A fitted model's guesses for real and hypothetical materials (not calculations):

crystal  space group  functional  remark  estimated E_gap [eV]
LuB  P6/mmm  ML-HSE06  -  0.00
monoclinic Ga2Zr7N6O8  C2/m  ML-HSE06  -  2.80
tetragonal SnBa2Sb2  P4/mbm  ML-HSE06  -  0.00
tetragonal ordered TlIn0.5Ga0.5P2  I-4  ML-HSE06  -  0.75
orthorhombic PtAgPS2  Cmc2_1  ML-evGW0  -  0.90
triclinic W4FeAlCs2O16  P1  ML-HSE06  -  4.17
monoclinic Ti7Ba16SiTe32  Cm  ML-HSEsol  -  1.52
orthorhombic Ba4PCl3  Cmmm  ML-HSE06  -  0.00
orthorhombic TcPr6O12  Pnnm  ML-HSE06  4f levels left out  1.82
rhombohedral LaCa3P3  R3c  ML-DD-RSH-CAM with spin-orbit coupling  -  1.60
triclinic ordered TlSbSe0.5S1.5  P-1  ML-G0W0 with spin-orbit coupling  -  1.39
orthorhombic ScZnRbS3  Cmcm  ML-HSE06  -  3.19